Machine-learning estimates, not calculations

{"formula": "Ba₄Ta₂O₉(0001) (P6₃/m) with a FeAs₂(001) (Pnnm) overlayer", "xc": "ML-estimated r2SCAN+rVV10", "work of separation [J/m²]": 0.54}
{"formula": "CrSBr(001) (Pmmn) with a Ni₂B(211) (I4/mcm) overlayer", "xc": "ML-estimated r2SCAN+rVV10", "remark": "this method failed a lab check: work of separation", "work of separation [J/m²]": 0.37}
{"formula": "As₂S₃(010) (P2₁/c) with a TlBiS₂(011̄2) (R3̄m) overlayer", "xc": "ML-estimated r2SCAN+rVV10", "work of separation [J/m²]": 0.33}
{"formula": "Pm-3n V3Ge(110) on Pm-3m NbRh3(110)", "xc": "ML-estimated r2SCAN+rVV10", "work of separation [J/m²]": 6.17}
{"formula": "Pm-3m HoRh(110) on R-3m RbHoSe2(10-14)", "xc": "ML-estimated r2SCAN+rVV10", "remark": "this method failed a lab check: work of separation", "work of separation [J/m²]": 1.05}
{"formula": "Nd(0001) (P6₃/mmc) with a Sb₂Te(0001) (P3̄m1) overlayer", "xc": "ML-estimated r2SCAN+rVV10", "work of separation [J/m²]": 1.72}
{"formula": "P-6m2 LiPd(0001) on Fd-3m Ca2Ta2O7(110)", "xc": "ML-estimated r2SCAN+rVV10", "remark": "this method failed a lab check: work of separation", "work of separation [J/m²]": 0.94}
{"formula": "Pnma NiGe(101) on P4/mmm MnPd(110)", "xc": "ML-estimated r2SCAN+rVV10", "work of separation [J/m²]": 2.93}
{"formula": "Ir(001) on Mo-ended SrMoO3(001) (cubic perovskite structure)", "xc": "ML-estimated r2SCAN+rVV10", "remark": "this method has passed no lab check, and failed one on pairs that react", "work of separation [J/m²]": 3.17}
{"formula": "Mo₅Si₃(110) (I4/mcm) with a NdTe(100) (Fm3̄m) overlayer", "xc": "ML-estimated r2SCAN+rVV10", "work of separation [J/m²]": 1.93}
{"formula": "Zn₂PN₃(100) (Cmc2₁) with an AlPO₄(101̄0) (P3₁21) overlayer", "xc": "ML-estimated r2SCAN+rVV10", "work of separation [J/m²]": 0.54}
{"formula": "KCl(110) (Fm3̄m) with an AgInSe₂(101) (I4̄2d) overlayer", "xc": "ML-estimated r2SCAN+rVV10", "work of separation [J/m²]": 0.3}
{"formula": "Pnma FeB(110) on F-43m InP(100)", "xc": "ML-estimated r2SCAN+rVV10", "remark": "this method failed a lab check: work of separation", "work of separation [J/m²]": 1.85}
{"formula": "C2/m NbTe2(10-1) on P42/mmc PtS(101)", "xc": "ML-estimated r2SCAN+rVV10", "remark": "this method failed a lab check: work of separation", "work of separation [J/m²]": 0.59}
{"formula": "Ga₄GeO₈(201̄) (C2/m) with a TiC(100) (Fm3̄m) overlayer", "xc": "ML-estimated r2SCAN+rVV10", "remark": "this method failed a lab check: work of separation", "work of separation [J/m²]": 0.62}
{"formula": "Imm2 Cu2SnTe3(010) on P6222 NbGe2(0001)", "xc": "ML-estimated r2SCAN+rVV10", "work of separation [J/m²]": 1.29}
{"formula": "YNiSb(110) (F4̄3m) with a GaAs(110) (F4̄3m) overlayer", "xc": "ML-estimated r2SCAN+rVV10", "work of separation [J/m²]": 1.37}
{"formula": "Ir(001) on BaWO4(101) (scheelite structure)", "xc": "ML-estimated r2SCAN+rVV10", "remark": "this method failed a lab check: a work of adhesion's change between two substrates", "work of separation [J/m²]": 0.81}
{"formula": "NiSi₂(111) (Fm3̄m) with a TiTe₂(0001) (P3̄m1) overlayer", "xc": "ML-estimated r2SCAN+rVV10", "work of separation [J/m²]": 0.77}
{"formula": "P6422 TaSi2(10-10) on P41212 Ti5Si4(101)", "xc": "ML-estimated r2SCAN+rVV10", "work of separation [J/m²]": 3.77}
{"formula": "I4/mmm Pa(110) on I4122 CdAs2(110)", "xc": "ML-estimated r2SCAN+rVV10", "remark": "this method failed a lab check: work of separation", "work of separation [J/m²]": 2.6}
{"formula": "Fd-3m YRh2(111) on Pm-3m HfRu(111)", "xc": "ML-estimated r2SCAN+rVV10", "work of separation [J/m²]": 3.7}
{"formula": "Ir(001) deposited on AlPO₄(101̄2)", "xc": "ML-estimated r2SCAN+rVV10", "remark": "this method failed a lab check: a work of adhesion's change between two substrates", "work of separation [J/m²]": 0.94}
{"formula": "TaN(112̄0) (P6̄m2) with an YGe(010) (Cmcm) overlayer", "xc": "ML-estimated r2SCAN+rVV10", "work of separation [J/m²]": 2.97}